Learned estimates of DFT results for possibly hypothetical materials (not first-principles results).

Crystal & Functional & Remark & Electron barrier from the first layer into the second [eV] \\
\hline
Ca0.5Sr0.5ZrO3/SrHfO3 heterojunction, coherently strained to (001)-oriented BaZr0.5Sn0.5O3 & an ML model of a dielectric-dependent hybrid with spin–orbit coupling & this method failed a lab check & 0.41 \\
CaGe0.5Sn0.5O3/NaSbO3 heterojunction, coherently strained to (001)-oriented KTa0.75Sb0.25O3 & an ML model of a dielectric-dependent hybrid with spin–orbit coupling & this method failed a lab check & -1.58 \\
BaZr0.5Sn0.5O3/YInO3 on SrZrO3(001) & an ML model of a dielectric-dependent hybrid with spin–orbit coupling & this method failed a lab check & -1.36 \\
β-Al0.5In0.25Ga1.25O3/β-Ga0.75Al1.25O3 heterojunction, coherently strained to (001)-oriented β-Ga2O3 & an ML model of a dielectric-dependent hybrid with spin–orbit coupling & this method failed a lab check & 0.90 \\
LaScO3/LaGaO3 on GdScO3(001) & an ML model of a dielectric-dependent hybrid with spin–orbit coupling & this method failed a lab check & -0.68 \\
CaSn0.5Ti0.5O3/SrZr0.25Ti0.75O3 on Ba0.5Pb0.5Sn0.5Ti0.5O3(001) & an ML model of a dielectric-dependent hybrid with spin–orbit coupling & this method failed a lab check & -0.91 \\
La0.5Y0.5ScO3/PbHfO3 on PbSn0.75Ti0.25O3(001) & an ML model of a dielectric-dependent hybrid with spin–orbit coupling & this method failed a lab check & -2.00 \\
BiScO3/PbHfO3 on BiScO3(001) & an ML model of a dielectric-dependent hybrid with spin–orbit coupling & this method failed a lab check & -0.05 \\
Ba0.5Sr0.5Zr0.25Ge0.75O3/Na0.5K0.5TaO3 heterojunction, coherently strained to (001)-oriented KTaO3 & an ML model of a dielectric-dependent hybrid with spin–orbit coupling & this method failed a lab check & -0.46 \\
CaSnO3/PbHfO3 heterojunction, coherently strained to (001)-oriented Ba0.5Pb0.5Hf0.75Ge0.25O3 & an ML model of a dielectric-dependent hybrid with spin–orbit coupling & this method failed a lab check & 0.43 \\
BaSn0.5Ti0.5O3/KTaO3 on LaSc0.25In0.75O3(001) & an ML model of a dielectric-dependent hybrid with spin–orbit coupling & this method failed a lab check & -0.97 \\
PbHfO3/NaSb0.5Ta0.5O3 heterojunction, coherently strained to (001)-oriented CaHfO3 & an ML model of a dielectric-dependent hybrid with spin–orbit coupling & this method failed a lab check & 0.32 \\
β-Al0.5In0.25Ga1.25O3/β-Ga1.5Al0.5O3 heterojunction, coherently strained to (−201)-oriented β-In0.25Ga1.75O3 & an ML model of a dielectric-dependent hybrid with spin–orbit coupling & this method failed a lab check & 0.01 \\
β-Al1.25Ga0.75O3/β-Al1.25In0.5Ga0.25O3 on β-Al0.75Ga1.25O3(−201) & an ML model of a dielectric-dependent hybrid with spin–orbit coupling & this method failed a lab check & -0.54 \\
BaZrO3/PbSnO3 heterojunction, coherently strained to (001)-oriented SrTiO3 & an ML model of a dielectric-dependent hybrid with spin–orbit coupling & this method failed a lab check & -1.24 \\
PbTiO3/La0.5Bi0.5Al0.5Ga0.5O3 heterojunction, coherently strained to (001)-oriented SrTiO3 & an ML model of a dielectric-dependent hybrid with spin–orbit coupling & this method failed a lab check & 1.00 \\
BaTiO3/BiIn0.75Sc0.25O3 heterojunction, coherently strained to (001)-oriented SrHf0.5Ti0.5O3 & an ML model of a dielectric-dependent hybrid with spin–orbit coupling & this method failed a lab check & 1.12 \\
PbSnO3/KSb0.5Ta0.5O3 heterojunction, coherently strained to (001)-oriented SrTiO3 & an ML model of a dielectric-dependent hybrid with spin–orbit coupling & this method failed a lab check & 1.17 \\
β-Al0.5Ga1.5O3/β-AlIn0.5Ga0.5O3 on β-Ga2O3(010) & an ML model of a dielectric-dependent hybrid with spin–orbit coupling & this method failed a lab check & -0.44 \\
KNb0.5Ta0.5O3/AgNbO3 heterojunction, coherently strained to (001)-oriented BiAl0.75Lu0.25O3 & an ML model of a dielectric-dependent hybrid with spin–orbit coupling & this method failed a lab check & -0.25 \\
Ba0.5Ca0.5Hf0.25Sn0.75O3/Pb0.5Sr0.5ZrO3 heterojunction, coherently strained to (001)-oriented PbSnO3 & an ML model of a dielectric-dependent hybrid with spin–orbit coupling & this method failed a lab check & 0.75 \\
LaSc0.25Al0.75O3/SrTi0.5Sn0.5O3 heterojunction, coherently strained to (001)-oriented SrTiO3 & an ML model of a dielectric-dependent hybrid with spin–orbit coupling & this method failed a lab check & -0.99 \\
KSb0.25Ta0.75O3/KTaO3 heterojunction, coherently strained to (001)-oriented SrTiO3 & an ML model of a dielectric-dependent hybrid with spin–orbit coupling & this method failed a lab check & -0.24 \\
BaSn0.5Zr0.5O3/BiSc0.75Al0.25O3 heterojunction, coherently strained to (001)-oriented LaInO3 & an ML model of a dielectric-dependent hybrid with spin–orbit coupling & this method failed a lab check & -2.12 \\